These calculated values have been blurred a little, so none is exact

- bulk hexagonal BN, B monovacancy and Be occupying one B site on neighbouring sites: approximate HSE06 (remark: Be_B–v_B(-3) may not be converged; Be_B–v_B(-4) may not be converged; Be_B–v_B can rearrange into a lower defect) E_C − ε(-3/-4) 0.02 eV
- monoclinic ZrO2 [P21/c], single La atom replacing Zr directly beside a single Hf atom replacing Zr: approximate HSE06 position of the 0/-1 level above the VBM 0.36 eV
- TiO2 [P42/mnm], Be interstitial in charge state +2, rutile: approximate r2SCAN migration barrier (along [0 0 1]) 0.29 eV
- α-Al2O3, first-neighbour pair formed by a single Mg atom replacing Al and the Mg-on-Al substitution: approximate HSE06 transition level for +1/0 relative to the VBM 0.36 eV
- α-Ge, In at a site normally held by Ge directly beside the N_Ge substitutional defect: approximate HSE06 (remark: at or just beyond a band edge in HSE06) -1/-2 thermodynamic level below the CBM -0.32 eV
- rhombohedral LiTaO3, Pt atom at an interstitial site in the 0 charge state: approximate r2SCAN migration barrier (along [2 1 1]) 0.12 eV
- α-quartz SiO2, Mg atom occupying a Si site paired with a Cu_i interstitial: approximate HSE06 (remark: Mg_Si–Cu_i can rearrange into a lower defect; the host may rearrange around Mg_Si(0)) binding energy (positive if they attract) (Mg_Si(0) + Cu_i(+2) → Mg_Si–Cu_i(+2)) 2.16 eV
- TaN [P-6m2], phosphorus hopping via vacancies, WC-type, on N's site, paired with a vacancy of N: approximate r2SCAN migration barrier (within the (0 0 1) plane) 5.08 eV